Estimates, from a fitted model

Columns: ML-estimated bulk modulus [GPa]; ML-estimated thermal conductivity [W/(m K)]; ML-estimated enthalpy of formation from the elements [eV/atom]
CsEuCo4P4: 59 11.5 -0.75
S0.3O0.7: 7.9 2.70 -1.2
Co(CSb)2: 93 8.7 0.41
Mn1.8Mg0.2SiSe4: 46.5 1.59 -0.77
Rb0.05K0.95H: 14.3 3.61 -0.30
Cu2MoS4: 24.7 5.00 -0.50
Ho2O2Se0.75S0.25 (space group P-3m1, trigonal): 120 4.22 -3.6
Eu2Sn: 31.0 1.16 -0.77